Within ML-DFT (r2SCAN), palladium monogermanide on top of SiGe(100) is found to have an interface energy E_int of 0.88 J m-2.